These calculated values have been blurred a little, so none is exact

## m-HfO$_{2}$, Li–La defect pair (Li$_{\mathrm{i}}$–La$_{\mathrm{Hf}}$)
approximate HSE results
transition level above valence band (+2/+1): 0.29 eV

## hexagonal La$_{2}$O$_{3}$ (P$\bar{3}$m1, no. 164), vacancy–Al defect pair (V$_{\mathrm{O}}$–Al$_{\mathrm{La}}$)
approximate HSE results
binding energy (positive if they attract) (Al_La(0) + v_O(+1) → Al_La–v_O(+1)): -0.06 eV